Machine-learning estimates, not calculations

| compound | theory | remark | work of separation [J/m²] |
|---|---|---|---|
| TaSi2(10-11) (P6_422) on a NiSb(0001) (P6_3/mmc) substrate | ML-predicted r2SCAN+rVV10 | - | 3.5 |
| Sm(0001) (P6_3/mmc) on a ZnGeN2(100) (Pna2_1) substrate | ML-predicted r2SCAN+rVV10 | this method failed a lab check: work of separation | 2.9 |
| PtSn(10-10) (P6_3/mmc) on a Cu2HgGeS4(001) (I-42m) substrate | ML-predicted r2SCAN+rVV10 | this method failed a lab check: work of separation | 0.9 |
| TiTe2(0001) (P-3m1) on a CuInO2(01-12) (R-3m) substrate | ML-predicted r2SCAN+rVV10 | this method failed a lab check: work of separation | 0.5 |